Wherever a method is named below, the value is a machine-learned estimate of what it would give, not a calculation or measurement. Some random noise has been added.

For the energy of segregation (dopant at the optimal interface site minus dopant in the semiconductor) for a single Si atom replacing Ge at the interface between amorphous La0.6Al0.4O1.5 and Ge(001) (remark: an idealized interface; a learned potential made the glass), the surrogate r2SCAN value is about -1.72 eV.
Evaluating the interfacial dopant segregation energy for a single Ni interstitial in the interfacial region of HfRh (relaxed from COD 1522742)/Si(001) (remark: an idealized interface) with surrogate r2SCAN gives about -1.3 eV.
When interstitial Fe at the buried interface of CaSi-covered Si(110) (remark: an idealized interface) is treated with surrogate r2SCAN, the segregation energy (dopant energy at the best interface site minus that inside the semiconductor) is -1.8 eV.
If you need the interstitial binding energy (relative to the existing neutral cluster and a distant neutral interstitial, positive if bound) for an interstitial Fe atom attached to the vacancy-centred C2V cluster in Si (Fd-3m), surrogate HSE06 gives about 3.2 eV.
The surrogate HSE06 data give the pair stabilization energy (energy saved by combining two neutral defects into a neutral complex) for an interstitial Mo atom paired with the Sb_As substitutional defect at nearest-neighbour distance in BAs (F-43m) as about 0.6 eV.
In the surrogate HSE06 description of a single Sn atom replacing Si with the Ru interstitial as its nearest neighbour in SiGe, ordered as zinc blende (the real alloy is random), the association energy (energy released on pairing, with all species neutral) is 0.3 eV.
We report the surrogate HSE06 pair binding energy for N occupying one O site and the vanadium interstitial on neighbouring sites in rutile TiO2 (remark: all defects neutral) as about 3.1 eV.
